Machine-learning estimates, not calculations

Cmcm HfGe2(001) on R-3m CuRhO2(10-14) / ML-r²SCAN+rVV10 (remark: this method failed a lab check: work of separation) / work of separation: 2.7 J/m^2
hexagonal TaB2 (10-11) covered by tetragonal TaRu (111) / ML-r²SCAN+rVV10 / work of separation: 4 J/m^2